Estimates, from a fitted model

# ML-estimated atomic volume [Å^3]; ML-estimated formation enthalpy [eV/atom]; ML-estimated Vickers hardness [gigapascals]; ML-estimated Debye temperature θ_D [K]; ML-estimated maximum zone-centre phonon frequency [cm⁻¹]
Y2MoSe2O10 = 13.16 -2.29 4.13 363 925
Br6C5O5Ru2Sn = 24.2 -0.64 1.98 146 1695
P21/c Ba4BiPO8 = 17.71 -2.80 3.65 269 918
V2F4S13 = 20.2 -0.80 1.64 228 656
ErSbS4 = 23.4 -1.06 2.26 238 388
NaBMo5S3O26 = 13.70 -1.80 3.80 351 1385
Nd5Ge3V = 25.4 -0.74 3.95 234 227
MnOsSi = 13.11 -0.35 10.5 426 438
K3MgAsSe7C = 28.3 -0.77 1.15 167 737
Zn2B3H10Se2N2 = 11.81 -0.37 1.60 261 2805
CaZn = 26.4 -0.24 1.24 263 175
I3NO4F10 = 15.34 -1.14 1.13 175 1239
ClIO2Br = 22.8 -0.32 1.14 149 794
ZnMo2 = 15.15 -0.01 4.49 421 279
MgAlCu2 = 14.20 -0.17 3.64 382 319
Rb6Fe2Te3Cl24 = 29.4 -1.37 0.89 154 331
CaCoF6 = 13.01 -2.66 2.52 295 641
monoclinic CeNa0.9Rb0.1Se2 (P21/c) = 28.1 -1.97 1.68 219 204
PbTi(RuO4)2 = 11.90 -1.65 6.6 402 763
NaNd(CO3)2 = 11.91 -2.37 3.18 415 1497
Nb2H6C2Se2Cl8O = 19.13 -0.83 1.55 181 2403
BIK6N6O2 = 20.7 -0.91 1.11 228 2180
Li9Eu3P6Bi2O27 = 11.57 -2.71 6.0 443 1072
K2GaSb0.2As1.8 = 30.5 -0.55 2.02 198 277
Sr2Ga2Sn2O9 = 13.55 -2.46 7.9 427 797
BaCa3Nb4Ga4O20 = 13.03 -2.86 6.4 438 895
Ba2Ti2Lu2Cu2O11 = 12.29 -2.97 8.3 411 761
YbMn2 = 18.07 -0.10 3.67 260 236
Cs2AgBi0.7Sb0.3Br6 = 36.1 -1.25 0.74 138 185
orthorhombic RbYSAu2O4 (P212121) = 18.15 -1.75 3.05 205 905
MnRhF5 = 13.06 -2.24 3.57 323 592
YCr6F7 = 12.78 -2.29 5.3 394 475